# A fitted model's guesses for known or invented materials (not calculations)

Calculations on orthorhombic Al4GeSe7 (space group Pmn2_1) with ML-HSE yield an estimated energy band gap of 3.19 eV.

With ML-HSE, we obtain for rhombohedral Dy5Te2Mo2IrRu2 (space group R3) (remark: 4f levels left out) an estimated energy band gap of 0.00 eV.

With ML-HSE, we obtain for triclinic C18H20Ag2N4Nb6Se2 (space group P-1) an estimated energy band gap of 2.05 eV.

With ML-HSE, we obtain for monoclinic Li2ScP2HS7 (space group C2/m) an estimated energy band gap of 3.06 eV.

With ML-HSE, we obtain for orthorhombic CaAl2GeO6 (space group Imm2) an estimated energy band gap of 5.62 eV.

Calculations on Rb4La4Ta7ReO28 (space group P1) with ML-PBE0 yield an estimated energy band gap of 2.47 eV.

Calculations on LaYGa2O6 (space group Ibca) with ML-HSE yield an estimated energy band gap of 4.65 eV.

Calculations on LiBaIrF6 (space group P21/c) with ML-HSE yield an estimated energy band gap of 4.69 eV.

Calculations on trigonal K2BaThSe2S2 (space group P3m1) with ML-HSE yield an estimated energy band gap of 3.13 eV.

Calculations on monoclinic C6H6BClO2 (space group P2_1/c) with ML-HSE yield an estimated energy band gap of 4.52 eV.

With ML-HSE, we obtain for trigonal Sc3PSe2 (space group P-3m1) an estimated energy band gap of 0.00 eV.

Calculations on tetragonal Nb3In3CoOs3Ru2 (space group P4mm) with ML-HSE yield an estimated energy band gap of 0.00 eV.